Within ML-HSE06, Co4Si7B in P-43m is found to have a predicted band gap of 0.00 eV. Within ML-r²SCAN, Cu2MgSiSe2S2 in C2/c (at 300 K) is found to have an isotopically pure lattice thermal conductivity of 3.6 W/(m K). rhombohedral Ti8C5(01-12) on an orthorhombic Nb3B4(101) substrate, lattice match 2 was studied in ML-r²SCAN+rVV10 (remark: this method failed a lab check), where its work of separation equals 4.35 J/m². Cr4In3Ga3P4 in Amm2, orthorhombic was studied in ML-r²SCAN+rVV10, where its energy of formation equals -0.23 eV per atom. Within ML-r²SCAN, Sr2CdZnS4(100) in Pmn2_1, orthorhombic is found to have a surface energy of 0.46 J/m². bilayer Nb2S was studied in ML-r²SCAN+rVV10 (remark: this method failed a lab check), where its work of separation equals 0.554 J/m². amorphous Sb52Sn34Al14 oxide was studied in ML-r²SCAN+rVV10 (remark: a learned potential made the glass), where its density equals 5.86 g/cm³. Within ML-r²SCAN, Zr2Zn2GaCu in P-6m2, hexagonal is found to have a bulk modulus of 120 GPa. Within ML-HSE06, Si-Te-Se glass (26 at.% Te and 26 at.% Se, balance Si) (remark: a learned potential made the glass) is found to have a predicted gap without tail states of 2.07 eV. Within ML-r²SCAN, ThZrO4 in I4_1/a, tetragonal is found to have an electronic permittivity of 4.67. Zr2Cu2ZnSiP2 in P-4m2, tetragonal was studied in ML-r²SCAN, where its plasma frequency equals 3.29 eV. Within ML-r²SCAN+rVV10, KNaMn6S4 in P-1, triclinic (remark: without LO-TO splitting) is found to have a top optical phonon of 336 cm⁻¹. Cs2Mg3H8 in R-3m, rhombohedral was studied in ML-HSE06, where its predicted band gap equals 3.89 eV. aluminum hafnium strontium zirconium oxide glass (Hf/(Al+Hf+Sr+Zr) = 0.38, Sr/(Al+Hf+Sr+Zr) = 0.05, Zr/(Al+Hf+Sr+Zr) = 0.04) was studied in ML-r²SCAN+rVV10 (remark: a learned potential made the glass), where its formation energy equals -3.47 eV/atom. Within ML-r²SCAN, amorphous Se64Al36 oxide (remark: a learned potential made the glass) is found to have a formation energy of -2.04 eV/atom. Within ML-r²SCAN+rVV10 with HSE06 band edges, the N_Se defect in Cd3Te2Se in Cc, monoclinic (in the growth that favours it most) (remark: further charges may be stable) is found to have a formation energy with Fermi level in mid gap of 2.71 eV. Al0.625Ga0.375P/In0.75Ga0.25P on AlAs0.375Sb0.625(001) was studied in ML-HSE06 + spin-orbit coupling (remark: this method failed a lab check), where its electron barrier from the first layer into the second equals 0.00 eV. Within ML-r²SCAN+U, YSiCr2O8 in F222, orthorhombic is found to have a shear modulus of 57 GPa. Hf4Mn in I4/m, tetragonal was studied in ML-r²SCAN, where its plasma frequency equals 3.38 eV. Within ML-r²SCAN+rVV10, AlSiON glass (33.3 at.% Al, 8.9 at.% Si, 38.2 at.% O and 19.7 at.% N) (remark: a learned potential made the glass) is found to have a density of 3.06 g/cm³. Within ML-r²SCAN, the neutral V_Au defect in CoAu2 in I4/mmm, tetragonal (Au-rich) is found to have a defect formation energy of 0.77 eV. the cubic MgS(100)/tetragonal BaWO4(101) heterointerface was studied in ML-r²SCAN+rVV10 with HSE06 band edges, where its valence offset (film less substrate) equals 2.60 eV. The N_Te defect in Cd2ZnTe3 in Imm2, orthorhombic (in the growth that favours it most) was studied in ML-r²SCAN+rVV10 with HSE06 band edges (remark: further charges may be stable), where its formation energy with Fermi level in mid gap equals 2.30 eV. Vac_Ca migration in CaV2O6 in C222_1, orthorhombic (ion charge: 2, path: the easiest) was studied in ML-HSE06 on a learned potential's paths, where its migration barrier equals 1.48 eV. Within ML-r²SCAN, Ti6Ru6RhAl(102) in I-4, tetragonal is found to have a work function of 4.00 eV. Within ML-r²SCAN, indium zinc gallium tin oxide glass (Zn/(In+Zn+Ga+Sn) = 0.24, Ga/(In+Zn+Ga+Sn) = 0.23, Sn/(In+Zn+Ga+Sn) = 0.22) (remark: a learned potential made the glass) is found to have a static dielectric constant of 14.5. Si13H12O6 in Cmme, orthorhombic was studied in ML-r²SCAN+rVV10, where its hole mass equals 2.24 m_e. Within ML-r²SCAN+rVV10, silicon tantalum phosphorus oxide glass (Ta/(Si+Ta+P) = 0.24, P/(Si+Ta+P) = 0.08) (remark: a learned potential made the glass) is found to have a density of 3.53 g/cm³. TiNiSn in F-43m was studied in ML-r²SCAN, where its bulk modulus equals 136 GPa. Within ML-r²SCAN+rVV10 with HSE06 band edges, In4Ti3O12(001) [P-1] with a monoclinic CuAl(001) overlayer (remark: this method failed a lab check) is found to have an electron barrier of 0.30 eV. A pair of Sc_Mg and Mg_Sc antisite defects in Mg14Sc45GaO11 in I-4m2, tetragonal (charge: 0) was studied in ML-r²SCAN+U, where its energy to exchange two nearby atoms equals 0.19 eV. Within ML-HSE06 + spin-orbit coupling, the interface of CdTe with Hg0.625Cd0.375Te grown on CdTe(001) (remark: this method failed a lab check) is found to have an electron barrier from the first layer into the second of -0.76 eV.